Surrogate-model predictions

When CsAu(CrO4)2 (P-1) is calculated with ML-r2SCAN meta-GGA, the atomization energy per atom with SOC is 4.34 eV atom⁻¹.

When InAsTe<sub>2</sub> (No. 164) is calculated with ML-r2SCAN+rVV10, the atomization energy per atom with SOC is 2.65 eV atom⁻¹.

We ran ML-r2SCAN meta-GGA on TiY<sub>2</sub>Pt<sub>2</sub> (No. 127) and found that its atomization energy per atom with SOC is 5.65 eV atom⁻¹.

We ran ML-r2SCAN meta-GGA on RbY(TeO<sub>3</sub>)<sub>2</sub> (No. 15) and found that its atomization energy per atom with SOC is 4.55 eV atom⁻¹.

When Sb<sub>6</sub>InGa<sub>2</sub> (No. 15) is calculated with ML-r2SCAN meta-GGA, the atomization energy per atom with SOC is 2.59 eV atom⁻¹.

We ran ML-r2SCAN meta-GGA on RhNbMo<sub>6</sub> (No. 123) and found that its atomization energy per atom with SOC is 5.73 eV atom⁻¹.

When Ta<sub>2</sub>Be<sub>17</sub> (No. 166) is calculated with ML-r2SCAN meta-GGA, the atomization energy per atom with SOC is 4.36 eV atom⁻¹.

We ran ML-r2SCAN meta-GGA on Cs<sub>2</sub>CaTa<sub>2</sub>O<sub>7</sub> (No. 189) and found that its atomization energy per atom with SOC is 6.13 eV atom⁻¹.

We ran ML-r2SCAN meta-GGA on MgHf<sub>4</sub>N<sub>5</sub> (No. 40) and found that its atomization energy per atom with SOC is 6.81 eV atom⁻¹.

When Sc<sub>2</sub>NiSi (No. 225) is calculated with ML-r2SCAN meta-GGA, the atomization energy per atom with SOC is 4.93 eV atom⁻¹.

We ran ML-r2SCAN meta-GGA on Pt<sub>3</sub>Zn<sub>2</sub>Al (No. 164) and found that its atomization energy per atom with SOC is 4.37 eV atom⁻¹.

We ran ML-r2SCAN meta-GGA on RbIrF<sub>6</sub> (No. 148) and found that its atomization energy per atom with SOC is 3.70 eV atom⁻¹.

When Ta4CoC2P (P-6m2) is calculated with ML-r2SCAN meta-GGA, the atomization energy per atom with SOC is 7.26 eV atom⁻¹.

When Ba<sub>2</sub>AuSi<sub>3</sub> (No. 69) is calculated with ML-r2SCAN meta-GGA, the atomization energy per atom with SOC is 4.24 eV atom⁻¹.

We ran ML-r2SCAN meta-GGA on Ti<sub>4</sub>C<sub>2</sub>BiTe (No. 187) and found that its atomization energy per atom with SOC is 5.43 eV atom⁻¹.

When CuTaCo<sub>2</sub>Ir<sub>2</sub>Zn<sub>2</sub> (No. 115) is calculated with ML-r2SCAN meta-GGA, the atomization energy per atom with SOC is 4.75 eV atom⁻¹.

When Mg<sub>2</sub>Pd<sub>8</sub>Se (No. 123) is calculated with ML-r2SCAN meta-GGA, the atomization energy per atom with SOC is 3.96 eV atom⁻¹.

We ran ML-r2SCAN+rVV10 on MoNBr<sub>3</sub> (No. 65) and found that its atomization energy per atom with SOC is 3.48 eV atom⁻¹.

When KSeGa2 (C2/c) is calculated with ML-r2SCAN meta-GGA, the atomization energy per atom with SOC is 2.86 eV atom⁻¹.

We ran ML-r2SCAN meta-GGA on W9Bi2Cr (P4/mmm) and found that its atomization energy per atom with SOC is 6.09 eV atom⁻¹.

We ran ML-r2SCAN meta-GGA on SZn<sub>2</sub>Ga (No. 194) and found that its atomization energy per atom with SOC is 2.46 eV atom⁻¹.

When (NH<sub>4</sub>)<sub>2</sub>SnP<sub>4</sub>Se<sub>13</sub> (No. 2) is calculated with ML-r2SCAN+rVV10, the atomization energy per atom with SOC is 3.19 eV atom⁻¹.

We ran ML-r2SCAN meta-GGA on YGeF<sub>7</sub> (No. 5) and found that its atomization energy per atom with SOC is 5.05 eV atom⁻¹.

We ran ML-r2SCAN meta-GGA on MnIr<sub>6</sub>Al<sub>5</sub> (No. 71) and found that its atomization energy per atom with SOC is 5.92 eV atom⁻¹.